Estimates, from a fitted model

Columns: ML-estimated energy gap [eV]; ML-estimated static dielectric constant
HfSTe: 0.69, 27.6
La$_{5.98}$Nd$_{0.02}$BN$_3$O$_6$: 2.5, 26.8
Zn$_{0.8}$Ca$_{0.2}$O: 3.5, 9.4
MnSr(MoO$_4$)$_2$: 2.6, 9.9
CaSm$_2$O$_4$: 5.2, 22.3
Fe3B0.96Bi0.04O6: 2.3, 19.2
Er$_{0.2}$Fe$_{1.8}$O$_3$: 2.0, 23.1
KTe$_2$AuO$_6$: 2.5, 15.3